# Approximate values from a learned model (not first-principles results)

ML-r2SCAN+rVV10 predicts that the MgTiO3 (01-12) [R-3]/TiS3 (001) [P2_1/m] interface (remark: this method failed a lab check) has an interface separation energy of 0.38 J/m^2.
ML-r2SCAN with HSE06's shift gives amorphous Zr-Al-Hf-Y-O-N (cation ratio Zr:Al:Hf:Y = 47:31:11:11, N/(N+O) = 0.5) (remark: a learned potential made the glass; this method failed a lab check) a predicted Tauc optical gap of 3.31 eV.
ML-r2SCAN+rVV10 predicts that bilayer V2PS2 (remark: this method failed a lab check) has a separation work of 0.385 J/m^2.
ML-r2SCAN gives La2MnSiS4 [I-42m] a modulus of rigidity of 32.3 GPa.